amorphous As88Sc12 oxide was studied in ML-hybrid DFT (HSE06) (remark: a learned potential made the glass), where its estimated band gap including tail states equals 4.50 eV.

a-La0.61Al0.39O1.5 was studied in ML-hybrid DFT (HSE06) (remark: a learned potential made the glass), where its estimated band gap including tail states equals 5.03 eV.

a-Si0.4Mg0.37Sr0.23OxNy (N/(N+O) = 0.21) was studied in ML-DFT (r2SCAN) (remark: a learned potential made the glass), where its estimated band gap including tail states equals 3.08 eV.

Within ML-hybrid DFT (HSE06), a-Al0.46Si0.28Mg0.26O1.51 (remark: a learned potential made the glass) is found to have an estimated band gap including tail states of 5.25 eV.

Within ML-DFT (r2SCAN), a-La0.54Si0.3Sr0.08Ti0.08O1.65 (remark: a learned potential made the glass) is found to have an estimated band gap including tail states of 3.90 eV.

a-Si0.72Y0.28O1.86 was studied in ML-hybrid DFT (HSE06) (remark: a learned potential made the glass), where its estimated band gap including tail states equals 5.86 eV.

Within ML-r2SCAN+D3, a-As22Ge8S70 (remark: a learned potential made the glass) is found to have an estimated electronic band gap ignoring tail states of 2.28 eV.

Within ML-DFT (r2SCAN), a-Al0.43Si0.32Y0.25OxNy (N/(N+O) = 0.09) (remark: a learned potential made the glass) is found to have an estimated band gap including tail states of 3.88 eV.

a-As25Ga11Te64 was studied in ML-hybrid DFT (HSE06) (remark: a learned potential made the glass), where its estimated electronic band gap ignoring tail states equals 1.32 eV.

Within ML-hybrid DFT (HSE06), a-As29Sb18Se33Si8Te12 (remark: a learned potential made the glass) is found to have an estimated electronic band gap ignoring tail states of 1.81 eV.

a-Si0.93Mg0.07OxNy (N/(N+O) = 0.28) was studied in ML-hybrid DFT (HSE06) (remark: a learned potential made the glass), where its estimated band gap including tail states equals 4.70 eV.

a-Ga7Ge21Sb11Se47Te14 was studied in ML-r2SCAN+D3 (remark: a learned potential made the glass), where its estimated electronic band gap ignoring tail states equals 1.46 eV.

a-Te0.61Ta0.39O2.195 was studied in ML-hybrid DFT (HSE06) (remark: a learned potential made the glass), where its estimated band gap including tail states equals 3.70 eV.

a-As13Ge10S45Sb20Te12 was studied in ML-r2SCAN+D3 (remark: a learned potential made the glass), where its estimated electronic band gap ignoring tail states equals 1.68 eV.

Within ML-hybrid DFT (HSE06), a-Ta0.5Al0.28Sr0.22O1.89 (remark: a learned potential made the glass) is found to have an estimated band gap including tail states of 5.01 eV.

a-Ge17Sb5Te78 was studied in ML-r2SCAN+D3 (remark: a learned potential made the glass), where its estimated electronic band gap ignoring tail states equals 0.91 eV.

Within ML-hybrid DFT (HSE06), a-Si0.51Y0.44La0.05OxNy (N/(N+O) = 0.06) (remark: a learned potential made the glass) is found to have an estimated band gap including tail states of 5.13 eV.

a-Si0.6Al0.26Y0.08La0.06OxNy (N/(N+O) = 0.4) was studied in ML-hybrid DFT (HSE06) (remark: a learned potential made the glass), where its estimated band gap including tail states equals 4.37 eV.

Within ML-r2SCAN+D3, amorphous As43Si11Ga7Se39 (remark: a learned potential made the glass) is found to have an estimated electronic band gap ignoring tail states of 1.62 eV.

Within ML-DFT (r2SCAN), amorphous Si74Mg21Ti5 oxide (remark: a learned potential made the glass) is found to have an estimated band gap including tail states of 3.32 eV.

Within ML-hybrid DFT (HSE06), amorphous Si52Al41Ti7 oxynitride with 26% N (remark: a learned potential made the glass) is found to have an estimated band gap including tail states of 3.46 eV.

amorphous As40Sb21Ga10Te16Se13 was studied in ML-hybrid DFT (HSE06) (remark: a learned potential made the glass), where its estimated electronic band gap ignoring tail states equals 1.46 eV.

a-As22Ge6Te72 was studied in ML-r2SCAN+D3 (remark: a learned potential made the glass), where its estimated electronic band gap ignoring tail states equals 0.95 eV.

amorphous Sr48Al22Ga23Ta7 oxide was studied in ML-DFT (r2SCAN) (remark: a learned potential made the glass), where its estimated band gap including tail states equals 3.68 eV.

Within ML-DFT (r2SCAN), amorphous Si48Y35Al17 oxynitride with 34% N (remark: a learned potential made the glass) is found to have an estimated band gap including tail states of 3.51 eV.

Within ML-r2SCAN+D3, amorphous Ge23Si25Ga3Te49 (remark: a learned potential made the glass) is found to have an estimated electronic band gap ignoring tail states of 1.16 eV.

amorphous Ge24Sb18Te58 was studied in ML-r2SCAN+D3 (remark: a learned potential made the glass), where its estimated electronic band gap ignoring tail states equals 0.95 eV.

a-As27Ge11Se44Te18 was studied in ML-r2SCAN+D3 (remark: a learned potential made the glass), where its estimated electronic band gap ignoring tail states equals 1.47 eV.

amorphous Al34Si33Nb16La17 oxide was studied in ML-DFT (r2SCAN) (remark: a learned potential made the glass), where its estimated band gap including tail states equals 3.60 eV.

amorphous Sb17Ga7Te76 was studied in ML-r2SCAN+D3 (remark: a learned potential made the glass), where its estimated electronic band gap ignoring tail states equals 0.89 eV.

a-Ge0.94Mg0.06OxNy (N/(N+O) = 0.27) was studied in ML-hybrid DFT (HSE06) (remark: a learned potential made the glass), where its estimated band gap including tail states equals 3.48 eV.

a-Al0.8Si0.2O1.6 was studied in ML-DFT (r2SCAN) (remark: a learned potential made the glass), where its estimated band gap including tail states equals 4.29 eV.